V4CoRu5 in P4/mmm
functional: ML-r2SCAN meta-GGA
longitudinal elastic wave velocity (vl): 6.47 km/s

Ag2 Fe1 O8 P2 Rb1 in No. 147
functional: ML-r2SCAN+U
longitudinal elastic wave velocity (vl): 5.24 km/s

Mg4AgSi4 in C2/m
functional: ML-r2SCAN meta-GGA
longitudinal elastic wave velocity (vl): 6.09 km/s

Cr-Fe-Ir-W compound Cr5FeIr19W3 in No. 164
functional: ML-r2SCAN meta-GGA
longitudinal elastic wave velocity (vl): 5.48 km/s